# Approximate values from a learned model for real and hypothetical materials (not simulated directly)

ML-r2SCAN+rVV10 run on rutile-type magnesium fluoride (100)/potassium(110) interface (remark: this method failed a lab check) finished: interfacial cleavage energy = 0.23 J m⁻²
ML-r2SCAN+rVV10 with HSE06 band edges run on orthorhombic perovskite-type lanthanum scandate (010)/lead(111) interface finished: φBn = 2.66 eV
ML-r²SCAN run on Eu2 Pb1 in Pnma, no. 62, (100)-oriented surface finished: electron work function = 2.35 eV
ML-r2SCAN+rVV10 run on B-terminated aluminium diboride-type titanium diboride (0001)/calcium(111) interface (remark: this method failed a lab check) finished: interfacial cleavage energy = 3.76 J m⁻²
ML-r²SCAN run on amorphous SiO2/HfO2 stack with an oxide layer whose cations are 75% vanadium and 25% cerium (remark: a learned potential made the glass; this method failed a lab check; the HfO2 is largely crystalline) finished: shift in threshold voltage = -0.356 V
ML-r²SCAN run on glassy (Sn0.73Ge0.17Hf0.1)O2 (remark: a learned potential made the glass) finished: low-frequency dielectric constant = 14.1
ML-r²SCAN run on YGa2/CdZnTe2(110) finished: specific interfacial energy = 0.19 J m⁻²
ML-r2SCAN with HSE06 band edges run on xenotime TbPO4, substitutional F impurity at the O site, growth conditions most conducive to defect formation (remark: further charges may be stable) finished: defect formation energy with EF halfway between the VBM and CBM = 1.47 eV
ML-r2SCAN+rVV10 run on Ca1 Hg1 S14 Ta3 Tl3 in C2/c, no. 15 finished: predicted bandgap = 1.46 eV
ML-r2SCAN+rVV10 run on R32 Ni3S2(10-11) on Im-3m Nb(100) (remark: this method failed a lab check) finished: work of separation (WoS) = 3.70 J m⁻²
ML-r2SCAN+rVV10 with HSE06 band edges run on C6H5K2NaO7 in P-1, F on O's site (remark: further charges may be stable) finished: (0/+1) thermodynamic transition level above the valence band edge = 3.05 eV
ML-HSE06 run on Ge2 S3 Se6 Si4 in Pmn21, no. 31 finished: predicted bandgap = 2.30 eV
ML-r2SCAN+U run on Cd3 Fe10 Mn2 Na1 O22 in P-1, no. 2 finished: valence-band hole effective mass = 3.9 m_0
ML-r²SCAN run on Al5 Ba4 Mo1 in Cm, no. 8 finished: compression modulus = 28.0 GPa
ML-r2SCAN with HSE06 band edges run on Ag2BeSiTe4 in I-4, Fe on Be's site, in the growth that favours it most (remark: further charges may be stable) finished: defect formation energy with EF halfway between the VBM and CBM = 0.35 eV
ML-r²SCAN run on O7 Th2 Ti2 in Fd-3m, no. 227 finished: valence-band hole effective mass = 9.4 m_0
ML-r²SCAN run on As1 Au2 Sn1 in R-3m, no. 166 finished: predicted bandgap = 0.00 eV
ML-r2SCAN+rVV10 run on Au4 Cu2 Ni3 Sb18 in P-31m, no. 162, neutral vacant Sb site, Sb-rich finished: formation enthalpy = 0.92 eV
ML-r2SCAN+rVV10 run on B2 Ca3 Se6 in R-3m, no. 166, (0001)-oriented surface finished: ionisation energy = 6.18 eV
ML-r²SCAN run on Ba2 Ca1 N6 Re2 in Fddd, no. 70 finished: compression modulus = 83 GPa
ML-r2SCAN+rVV10 run on Ag1 Ba1 Ce1 Se3 in P-31m, no. 162, temperature: 300 K finished: lattice thermal conductivity κl in the absence of isotopic disorder = 1.39 W m⁻¹ K⁻¹
ML-r²SCAN run on Ga1 O6 Sc1 W1 in C2/c, no. 15 finished: shear modulus = 85 GPa
ML-HSE06 run on Al6Pd2Si in P21/c finished: predicted bandgap = 0.00 eV
ML-RPBE run on As3 Cs1 P2 Si22 in Immm, no. 71, (001)-oriented surface finished: DFT-RPBE adsorption energy E_ads of O = 0.89 eV